Estimated by a model fitted to DFT

## MoSe2 (0001) [P63/mmc] covered by Li (110) [Im-3m]
ML-r²SCAN+rVV10 results
remark: this method failed a lab check: work of separation
work of separation: 1.07 J m⁻²

## Li (100) [Im-3m] covered by Zn (10-10) [P63/mmc]
ML-r²SCAN+rVV10 results
work of separation: 1.37 J m⁻²

## Na2Se (110) [Fm-3m] covered by PrHg (110) [Pm-3m]
ML-r²SCAN+rVV10 results
remark: this method failed a lab check: work of separation
work of separation: 0.79 J m⁻²

## SnS2 (0001) [P-3m1] covered by NbRu (101) [P4/mmm]
ML-r²SCAN+rVV10 results
remark: this method failed a lab check: work of separation
work of separation: 3.26 J m⁻²

## W2B (101) [I4/mcm] covered by YGa2 (0001) [P6/mmm]
ML-r²SCAN+rVV10 results
work of separation: 3.44 J m⁻²

## Pt2Si (101) [I4/mmm] covered by TaB (001) [Cmcm]
ML-r²SCAN+rVV10 results
work of separation: 3.57 J m⁻²

## Cr2AlC (0001) [P63/mmc] covered by ThIr5 (10-10) [P6/mmm]
ML-r²SCAN+rVV10 results
work of separation: 5.07 J m⁻²

## Pt (001) deposited on Bi2O3 (−101)
ML-r²SCAN+rVV10 results
remark: this method failed a lab check: a work of adhesion's change between two substrates
work of separation: 1.29 J m⁻²